According to ML-r²SCAN, Cl1 O12 Si5 Sm3 [P-1, #2] (at 300 K) has an isotopically pure lattice thermal conductivity of 2.52 W/(m K).

At the ML-r²SCAN+rVV10 level, melt-quenched amorphous In22.8Si9.9Ga3Al2.3O62 (remark: a learned potential made the glass) shows a Young's modulus of 97 GPa.

According to ML-r²SCAN, Mo2 Os1 Ta6 Ti1 Zr2 [Imma, #74] has an estimated band gap of 0.00 eV.

At the ML-r²SCAN level, the (100) surface plane of magnesium nickel chromium oxide MgNiCrO4 [P4_122, #91] shows an ionization potential of 4.98 eV.

According to ML-r²SCAN+rVV10, melt-quenched amorphous Nb15.8Si13.2Zn2.5O68.5 (remark: a learned potential made the glass) has a density of 3.41 g/cm³.

According to ML-HSE, La2Pd12Sb7 [P-3] has an estimated band gap of 0.00 eV.

According to ML-r²SCAN, the Th_C–C_Th double antisite in ThO(CO3) (thorium oxycarbonate) [Pmma, #51] (charge: 0) has an energy to exchange two nearby atoms of 5.75 eV.

According to ML-r²SCAN with HSE06 band edges, Cu on Y's site in YZrCuS2O2 [R3m] (remark: further charges may be stable) has a transition level above valence band (0/-1) of 0.12 eV.

According to ML-r²SCAN+rVV10, the hexagonal PtSb(10-11)/tetragonal SrO2(001) interface (remark: this method failed a lab check) has a work of separation of 0.86 J/m².

At the ML-r²SCAN+rVV10 level, the monoclinic Ag2SiS3(10-1)/Ruddlesden-Popper Ba2ZrS4(001) interface, lattice match 2 (remark: this method failed a lab check) shows a work of separation of 0.59 J/m².

According to ML-r²SCAN+rVV10, melt-quenched amorphous Si–La–Al–O–N (25.1 at.% Si, 7.3 at.% La, 6.2 at.% Al, 43.6 at.% O and 17.8 at.% N) (remark: a learned potential made the glass) has a formation energy of -2.58 eV/atom.

At the ML-HSE level, the point defect v_O in Ba3 O5 Sc2 Te1 [P4/mmm, #123] (remark: further charges may be stable) shows a transition level above valence band (+1/0) of 2.05 eV.

According to an ML model of a dielectric-dependent hybrid+SOC, the SrHfO3/Ba0.5Pb0.5SnO3 heterojunction, pseudomorphic on KNb0.75Sb0.25O3(001) (remark: this method failed a lab check) has an electron barrier from the first layer into the second of -2.66 eV.

At the ML-r²SCAN with HSE06 band edges level, the point defect Si_Al in indium aluminum nitride InAlN2 [I-42d, #122] (remark: further charges may be stable) shows a transition level above valence band (+1/0) of 2.54 eV.

At the ML model of an optimally tuned hybrid with spin-orbit coupling level, Zn2InAsSe2 [P3m1] shows an estimated band gap of 1.44 eV.

At the ML-r²SCAN level, the (10-12) surface plane of Lu2CuIn3 intermetallic [P3m1, #156] shows a surface energy of 1.14 J/m².